Approximate values: calculated results with some random noise added.

The table lists the approximate r2SCAN+rVV10 with HSE06 band edges barrier height for holes going from ZrS$_3$ to SiH for a SiH/ZrS$_3$ van der Waals heterostructure (remark: this method failed a lab check: barrier for holes) as about -1.00 eV.
Density functional theory with approximate r2SCAN+rVV10 with HSE06 band edges puts the barrier height for holes going from PdSe$_2$ to ZrSe$_2$ for a ZrSe$_2$/PdSe$_2$ van der Waals heterostructure (remark: this method failed a lab check: barrier for holes) at about -0.14 eV.
Next is a MoSe$_2$/SnS$_2$ van der Waals heterostructure (remark: this method failed a lab check: barrier for holes), where approximate r2SCAN+rVV10 with HSE06 band edges puts the barrier height for holes going from SnS$_2$ to MoSe$_2$ at about -1.34 eV.
For a GaGeTe/PtSeTe van der Waals heterostructure (remark: this method failed a lab check: barrier for holes), the approximate r2SCAN+rVV10 with HSE06 band edges barrier height for holes going from PtSeTe to GaGeTe is -0.30 eV.
The approximate r2SCAN+rVV10 with HSE06 band edges number for the barrier height for holes going from In$_2$Se$_3$-oct to PtSSe of a PtSSe/In2Se3-oct van der Waals heterostructure (remark: this method failed a lab check: barrier for holes) is about -0.7 eV.
In approximate r2SCAN+rVV10 with HSE06 band edges, the barrier height for holes going from MoS$_2$ to HfS$_3$ associated with a HfS$_3$/MoS$_2$ van der Waals heterostructure (remark: this method failed a lab check: barrier for holes) is -0.14 eV.
With the approximate r2SCAN+rVV10 with HSE06 band edges functional, the barrier height for holes going from Bi$_2$Te$_3$ to In$_2$Se$_3$-tet for In2Se3-tet on Bi2Te3 (remark: this method failed a lab check: barrier for holes) works out to 0.00 eV.
